Predictions of a model fitted to DFT (not first-principles results):

Calculations on the Cr3Ti/a-Al2O3 interface with ML-DFT-r2SCAN (remark: a learned potential made the glass; this method failed a lab check) yield an effective work function of 3.9 eV.
With ML-DFT-r2SCAN, we obtain for the Ga3Ti/a-HfO2 interface (remark: a learned potential made the glass; this method failed a lab check) an effective work function of 3.9 eV.
With ML-DFT-r2SCAN, we obtain for the crystalline Ti3ZrC4/a-HfO2 interface (remark: a learned potential made the glass; this method failed a lab check) an effective work function of 4.7 eV.
With ML-DFT-r2SCAN, we obtain for RePd on amorphous HfO2 (remark: a learned potential made the glass; this method failed a lab check) an effective work function of 4.4 eV.
Calculations on the crystalline Hf3WC4/a-HfO2 interface with ML-DFT-r2SCAN (remark: a learned potential made the glass; this method failed a lab check) yield an effective work function of 4.0 eV.
With ML-DFT-r2SCAN, we obtain for the AlLu/a-ZrO2 interface (remark: a learned potential made the glass; this method failed a lab check) an effective work function of 3.6 eV.
With ML-DFT-r2SCAN, we obtain for the Ca3Ti/a-ZrO2 interface, with 7 interfacial O atoms per nm² (remark: a learned potential made the glass; this method failed a lab check) an effective work function of 3.5 eV.
With ML-DFT-r2SCAN, we obtain for the crystalline MoScN2/a-ZrO2 interface (remark: a learned potential made the glass; this method failed a lab check) an effective work function of 3.7 eV.
Calculations on the Al3Hf/a-Al2O3 interface with ML-DFT-r2SCAN (remark: a learned potential made the glass; this method failed a lab check) yield an effective work function of 3.7 eV.
With ML-DFT-r2SCAN, we obtain for AgAl on amorphous SiO2 (remark: a learned potential made the glass; this method failed a lab check) an effective work function of 4.0 eV.
Calculations on crystalline SrTiN2 on amorphous ZrO2 with ML-DFT-r2SCAN (remark: a learned potential made the glass; this method failed a lab check) yield an effective work function of 3.8 eV.
Calculations on crystalline WAlN2 on amorphous HfSiO4 with 7 O/nm² between them with ML-DFT-r2SCAN (remark: a learned potential made the glass; this method failed a lab check) yield an effective work function of 5.1 eV.
With ML-DFT-r2SCAN, we obtain for the Hf3Au/a-ZrO2 interface (remark: a learned potential made the glass; this method failed a lab check) an effective work function of 3.7 eV.
With ML-DFT-r2SCAN, we obtain for crystalline Ag3Ti on amorphous HfO2 (remark: a learned potential made the glass; this method failed a lab check) an effective work function of 3.9 eV.
Calculations on the Mn3Al/a-ZrO2 interface with ML-DFT-r2SCAN (remark: a learned potential made the glass; this method failed a lab check) yield an effective work function of 3.9 eV.
With ML-DFT-r2SCAN, we obtain for the Y3Tl/a-SiO2 interface (remark: a learned potential made the glass; this method failed a lab check) an effective work function of 3.3 eV.
Calculations on the largely disordered ScSr/a-Al2O3 interface, with 4.5 interfacial O atoms per nm² with ML-DFT-r2SCAN (remark: a learned potential made the glass; this method failed a lab check) yield an effective work function of 3.1 eV.
Calculations on the largely disordered Zr3Ca/a-HfO2 interface, with 4.5 interfacial O atoms per nm² with ML-DFT-r2SCAN (remark: a learned potential made the glass; this method failed a lab check) yield an effective work function of 3.4 eV.
Calculations on the largely disordered PtTl/a-HfO2 interface, with 4.5 interfacial O atoms per nm² with ML-DFT-r2SCAN (remark: a learned potential made the glass; this method failed a lab check) yield an effective work function of 5.5 eV.
Calculations on Sr3Cr on amorphous HfO2 with ML-DFT-r2SCAN (remark: a learned potential made the glass; this method failed a lab check) yield an effective work function of 3.3 eV.
Calculations on crystalline Nb3Al on amorphous ZrO2 with 4.5 O/nm² between them with ML-DFT-r2SCAN (remark: a learned potential made the glass; this method failed a lab check) yield an effective work function of 3.8 eV.
With ML-DFT-r2SCAN, we obtain for the crystalline Zr3Nb/a-ZrO2 interface (remark: a learned potential made the glass; this method failed a lab check) an effective work function of 3.6 eV.
With ML-DFT-r2SCAN, we obtain for the Cr3In/a-SiO2 interface (remark: a learned potential made the glass; this method failed a lab check) an effective work function of 4.2 eV.
With ML-DFT-r2SCAN, we obtain for the crystalline Zr3YN4/a-Al2O3 interface, with 2 interfacial O atoms per nm² (remark: a learned potential made the glass; this method failed a lab check) an effective work function of 3.7 eV.
With ML-DFT-r2SCAN, we obtain for the Lu3Pt/a-HfO2 interface (remark: a learned potential made the glass; this method failed a lab check) an effective work function of 3.3 eV.
With ML-DFT-r2SCAN, we obtain for NiZr on amorphous HfO2 (remark: a learned potential made the glass; this method failed a lab check) an effective work function of 3.6 eV.
With ML-DFT-r2SCAN, we obtain for the YRh/a-HfO2 interface (remark: a learned potential made the glass; this method failed a lab check) an effective work function of 3.5 eV.
With ML-DFT-r2SCAN, we obtain for crystalline CuIr on amorphous HfO2 with 2 O/nm² between them (remark: a learned potential made the glass; this method failed a lab check) an effective work function of 5.2 eV.
Calculations on the Ca3W/a-ZrO2 interface with ML-DFT-r2SCAN (remark: a learned potential made the glass; this method failed a lab check) yield an effective work function of 3.5 eV.
With ML-DFT-r2SCAN, we obtain for the Ni3W/a-HfO2 interface, with 2 interfacial O atoms per nm² (remark: a learned potential made the glass; this method failed a lab check) an effective work function of 4.5 eV.
With ML-DFT-r2SCAN, we obtain for the largely disordered Lu/a-ZrO2 interface (remark: a learned potential made the glass; this method failed a lab check) an effective work function of 3.5 eV.
Calculations on the Mo3Au/a-Al2O3 interface with ML-DFT-r2SCAN (remark: a learned potential made the glass; this method failed a lab check) yield an effective work function of 4.3 eV.